## tetragonal NiHfP2 (space group P4/nmm, tetragonal)
ML-DFT (r2SCAN) results
bulk modulus: 165 GPa